Estimates for ideal, clean interfaces

We ran surrogate r2SCAN+rVV10 on a film of Pd2Si(0001) on PtCoO2(01-12) and found that its separation work is 2.24 J/m2.
When an Al(001)/BiOCl(001) (matlockite structure) stack is calculated with surrogate r2SCAN+rVV10 (remark: this method failed a lab check: a work of adhesion's change between two substrates), the ideal work of separation (W_sep) is 0.28 J/m2.
We ran surrogate r2SCAN+rVV10 on P4/mmm Ba2Nb5O9(001) on Pm-3m NdHg(110) and found that its separation work is 1.72 J/m2.
We ran surrogate r2SCAN+rVV10 on a film of TaP(101) on YH2(111) and found that its separation work is 2.55 J/m2.
We ran surrogate r2SCAN+rVV10 on a film of Ca3PN(110) on GaP(110) and found that its separation work is 0.78 J/m2.
When a film of BaZrO3(100) on LuNiSb(110) is calculated with surrogate r2SCAN+rVV10, the separation work is 1.67 J/m2.
We ran surrogate r2SCAN+rVV10 on a film of MgH2(100) on LiBr(100) and found that its separation work is 0.19 J/m2.
When P-3m1 Co2AlSi2(0001) on P63/mmc Lu(10-10) is calculated with surrogate r2SCAN+rVV10, the separation work is 3.69 J/m2.
We ran surrogate r2SCAN+rVV10 on a film of Ta(110) on Pt2Si(112) and found that its separation work is 4.47 J/m2.
We ran surrogate r2SCAN+rVV10 on a film of ScGe(111) on SrAl4O7(110) (remark: this method failed a lab check: work of separation) and found that its separation work is 1.63 J/m2.
When a film of LaCuO2(01-12) on rhombohedral LaAlO3(01-12) is calculated with surrogate r2SCAN+rVV10, the separation work is 1.06 J/m2.
When a film of TaAs(001) on ZrMo2(100) is calculated with surrogate r2SCAN+rVV10, the separation work is 4.67 J/m2.
When Cc Cu2SiS3(010) on Pm-3m BaZrO3(110) is calculated with surrogate r2SCAN+rVV10, the separation work is 1.51 J/m2.
When a film of Ta2N(0001) on BeO(10-10) is calculated with surrogate r2SCAN+rVV10 (remark: this method failed a lab check: work of separation), the separation work is 1.86 J/m2.
When a film of Ca(110) on PdCu3(100) is calculated with surrogate r2SCAN+rVV10, the separation work is 2.37 J/m2.
When Pmn21 TaIrTe4(001) on I-42d CuInSe2(101) is calculated with surrogate r2SCAN+rVV10 (remark: this method failed a lab check: work of separation), the separation work is 0.32 J/m2.
We ran surrogate r2SCAN+rVV10 on a Li(110)/C(001) (diamond structure) stack (remark: this method failed its lab check) and found that its ideal work of separation (W_sep) is 2.6 J/m2.
When a film of Au(110) on orthorhombic SrZrO3(001) is calculated with surrogate r2SCAN+rVV10 (remark: this method failed a lab check: work of separation), the separation work is 1.15 J/m2.
We ran surrogate r2SCAN+rVV10 on Fm-3m Co2MnSn(100) on Fm-3m ZrO2(111) (remark: this method failed a lab check: work of separation) and found that its separation work is 1.76 J/m2.
We ran surrogate r2SCAN+rVV10 on a film of HfS2(0001) on SiC2N4(111) and found that its separation work is 0.57 J/m2.
When a film of PrCd(100) on Zr5Si3(10-10) is calculated with surrogate r2SCAN+rVV10, the separation work is 2.6 J/m2.
When a film of SnTe(110) on FeGa3(001) is calculated with surrogate r2SCAN+rVV10, the separation work is 1.19 J/m2.
We ran surrogate r2SCAN+rVV10 on a film of YSF(10-10) on orthorhombic perovskite BaTiO3(010) and found that its separation work is 1.17 J/m2.
When P42/mnm Ti2N(111) on Fm-3m Pd(111) is calculated with surrogate r2SCAN+rVV10, the separation work is 4.83 J/m2.